According to ML-r²SCAN with HSE06 band edges, YPt3 on diamond(001) (remark: this method failed a lab check) has an n-SBH of 4.40 eV.